Estimated by a model fitted to DFT

* film of BaAg5(0001) on YbHg(111): ML-r2SCAN+rVV10 work of separation 1.74 J/m²
* film of NdAlO3(01-12) on Cu2HgSiTe4(001): ML-r2SCAN+rVV10 work of separation 0.85 J/m²
* film of Zr2Se(100) on Nb3Sn(110): ML-r2SCAN+rVV10 work of separation 2.69 J/m²
* film of TiTe2(0001) on SrSn2As2(0001): ML-r2SCAN+rVV10 work of separation 0.36 J/m²
* film of hexagonal NbN(10-12) on Hf3Te2(001): ML-r2SCAN+rVV10 work of separation 1.65 J/m²
* Cmce KO(111) on Pmc21 AlInN2(010) [wurtzite (10-10)]: ML-r2SCAN+rVV10 work of separation 0.61 J/m²
* P4/nmm HfSiS(001) on P-3m1 BaMg2As2(10-11): ML-r2SCAN+rVV10 (remark: this method failed a lab check: work of separation) work of separation 0.47 J/m²
* film of Nb(111) on W5Si3(101): ML-r2SCAN+rVV10 work of separation 4.48 J/m²
* film of TaAs(103) on Rb2O(111): ML-r2SCAN+rVV10 (remark: this method failed a lab check: work of separation) work of separation 0.52 J/m²
* film of Ni(110) on Sc4C3(100): ML-r2SCAN+rVV10 (remark: this method failed a lab check: work of separation) work of separation 3.19 J/m²
* film of In(001) on LiC(011): ML-r2SCAN+rVV10 (remark: this method failed a lab check: work of separation) work of separation 0.46 J/m²
* film of YB2(11-20) on Sn(110): ML-r2SCAN+rVV10 work of separation 2.15 J/m²
* film of KF(100) on HfS3(001): ML-r2SCAN+rVV10 work of separation 0.24 J/m²
* film of Rh(100) on Rb3AuO(110): ML-r2SCAN+rVV10 (remark: this method failed a lab check: work of separation) work of separation 0.6 J/m²
* film of MnPt(110) on Zr5Si3(10-10): ML-r2SCAN+rVV10 work of separation 3.75 J/m²
* R-3 Mo3Te4(01-12) on P42/nmc ZrO2(100): ML-r2SCAN+rVV10 (remark: this method failed a lab check: work of separation) work of separation 0.45 J/m²
* film of TiRe(100) on K2O(110): ML-r2SCAN+rVV10 (remark: this method failed a lab check: work of separation) work of separation 2.05 J/m²
* film of monoclinic MoO2(010) on TaB2(0001): ML-r2SCAN+rVV10 work of separation 3.58 J/m²
* film of Bi2O2Te(112) on MgI2(0001): ML-r2SCAN+rVV10 work of separation 0.22 J/m²
* film of Ta2B(101) on SrTiO3(100): ML-r2SCAN+rVV10 (remark: this method failed a lab check: work of separation) work of separation 3 J/m²
* Ce(111)/C-terminated Ti3AlC(111): ML-r2SCAN+rVV10 (remark: this method has passed no lab check, and failed one on pairs that react) work of separation 3.49 J/m²
* film of Nb3Se4(10-10) on BeS(110): ML-r2SCAN+rVV10 (remark: this method failed a lab check: work of separation) work of separation 1.14 J/m²
* film of LuIr2(110) on Ca2Ge(011): ML-r2SCAN+rVV10 (remark: this method failed a lab check: work of separation) work of separation 2.69 J/m²
* Pm-3m Ni3Si(100) on P-6m2 MoP(10-10): ML-r2SCAN+rVV10 work of separation 4.82 J/m²